Estimated by a model fitted to DFT

surrogate r²SCAN+rVV10 run on Ru₂Si (010) deposited on NaN₃ (011̄2) (remark: this method failed a lab check: work of separation) finished: work of separation = 0.76 J/m²
surrogate r²SCAN+rVV10 run on Hf₅Te₄ (110) deposited on NaBr (100) (remark: this method failed a lab check: work of separation) finished: work of separation = 0.34 J/m²
surrogate r²SCAN+rVV10 run on P63/mmc Ru(0001) on P6/mmm YSi2(10-11) finished: work of separation = 3.7 J/m²
surrogate r²SCAN+rVV10 run on P3112 V6C5(0001) on I4/mcm Nb5Ge3(110) finished: work of separation = 5.3 J/m²
surrogate r²SCAN+rVV10 run on Imma BaAg2(011) on Fm-3m Ar(110) (remark: this method failed a lab check: work of separation) finished: work of separation = 0.15 J/m²
surrogate r²SCAN+rVV10 run on NbRu (111) deposited on La₂BiO₂ (103) finished: work of separation = 2.22 J/m²
surrogate r²SCAN+rVV10 run on W₂B (101)/K (110) interface (remark: this method has passed no lab check, and failed one on pairs that react) finished: work of separation = 1.24 J/m²
surrogate r²SCAN+rVV10 run on Si-terminated W₅Si₃ (110)/Pt (111) interface (remark: this method has passed no lab check, and failed one on pairs that react) finished: work of separation = 4.28 J/m²